{"compound": "Al₃Ir₂NiSn₃", "space_group": "P6̄2m", "method": "ML-r2SCAN", "interband ε2 (1.25 eV)": 32.1}